Estimated by a model fitted to DFT

## Pm-3m Ni3Ge(111) on Im-3m V(110)
surrogate r2SCAN+rVV10 results
work of separation (WoS): 4.86 J/m2

## NiSi (011) on Ta2GaC (0001)
surrogate r2SCAN+rVV10 results
work of separation (WoS): 4.82 J/m2

## InNbO4 (110) on CsS (101)
surrogate r2SCAN+rVV10 results
work of separation (WoS): 0.77 J/m2

## YAg (111) on ThN (100)
surrogate r2SCAN+rVV10 results
work of separation (WoS): 1.85 J/m2